Neural-network predictions for known or invented materials

We ran ML-r²SCAN+rVV10 on amorphous Sb33Zn16In12Se39 (remark: a learned potential made the glass) and found that its Young's modulus is 34 GPa.
When crystalline Mo3WN4 on amorphous ZrO2 is calculated with ML-DFT-r2SCAN (remark: a learned potential made the glass), the ideal work of separation with unrelaxed surfaces is 2.4 J m-2.
We ran ML-r²SCAN+rVV10 on orthorhombic In3AsS2 (space group Pmma, #51) (remark: without LO-TO splitting) and found that its ω_max(Γ) is 289 1/cm.
When monoclinic Zn6Ga2AgAuS10 (space group P21, #4) is calculated with ML-DFT-HSE06, the predicted band gap is 2.4 eV.
When the (001) surface of orthorhombic CoAl2TeO8 (space group Cmmm, #65) is calculated with ML-r²SCAN+U, the ionization potential (IP) is 7.2 eV.
When glassy Te80As17Sn3 is calculated with ML-DFT-r2SCAN (remark: a learned potential made the glass), the static dielectric constant ε_0 is 36.
We ran ML-r²SCAN+U+rVV10 on monoclinic FrCo3O6 (space group C2/m, #12) and found that its compression modulus is 76 GPa.
When glassy SiO2-La2O3-ZrO2 (molar ratio 80.5:14.9:4.6) is calculated with ML-DFT-r2SCAN (remark: a learned potential made the glass), the static dielectric constant ε_0 is 9.
We ran ML-r²SCAN+rVV10 with HSE06 band edges on CsPbCl3 (110) with a KBr (110) overlayer and found that its valence-band offset (KBr minus CsPbCl3) is -1.8 eV.
We ran ML-DFT-PBEsol on tetragonal NiSb2 (space group I4/mcm, #140) and found that its resistivity ρ at 300 K is 18 uOhm cm.
When a La (111) coating on LiYF4 (112) is calculated with ML-r²SCAN+rVV10 with HSE06 band edges, the Φ_Bn is 2.6 eV.
We ran ML-r²SCAN+rVV10 with HSE06 band edges on Pm-3m MgPd(110) on P4/nmm WO3(001) (remark: this method failed a lab check) and found that its Φ_Bn is -0.8 eV.
When P-6m2 WC(10-10) on P63/mmc BN(0001) is calculated with ML-r²SCAN+rVV10 with HSE06 band edges (remark: this method failed a lab check), the Φ_Bn is 4.0 eV.
When monoclinic Pd8Ga2Si (space group C2/m, #12) is calculated with ML-DFT-r2SCAN, the formation energy from the elements is -0.5 eV/atom.
When the (101) surface of triclinic Sn5Ge10Te12Se2S (space group P-1, #2) is calculated with ML-DFT-r2SCAN, the surface energy is 0.2 J m-2.
When the (230) surface of Ru3O4 (space group Pmn21) is calculated with ML-DFT-PBEsol, the surface energy is 1.6 J m-2.